# A fitted model's guesses for possibly hypothetical materials (not calculations)

Crystal; Symmetry; Theory; Predicted band gap Eg [eV]
CuZrCl6; Fm-3m, cubic; ML-HSE06; 1.62
UGaNiN5O18; P-1, triclinic; ML-HSE06; 3.83
Ta2MoO7; P21/c; ML-HSE06; 1.00
GaAlCl4; Pnna, orthorhombic; ML-HSE06; 5.27
CaLa7SiSb5; P63, hexagonal; ML-HSE06; 0.00
Ac6IrO12; R-3, rhombohedral; ML-HSEsol; 2.09
CaZnS2; I-42d; ML-DD-r2SCANH with spin-orbit coupling; 4.48
Yb2Pb2O7; Fd-3m; ML-HSE06; 2.88
CdCr4S4; C2/m, monoclinic; ML-HSE06; 0.34
K3GeO6; R3; ML-HSE06; 3.37
Li3CuTe2; P-4m2, tetragonal; ML-HSE06; 2.53
AlSiSe3; P-31m, trigonal; ML-HSE06; 2.56
Hf5ZrC6; C2/m, monoclinic; ML-HSE06; 0.00
Al2Fe2W3MoO16; Pc; ML-HSE06; 1.30
TiHTeI; R3m, rhombohedral; ML-HSE06; 1.50
Gd2Zn2O5; R-3m, rhombohedral; ML-HSE06; 3.50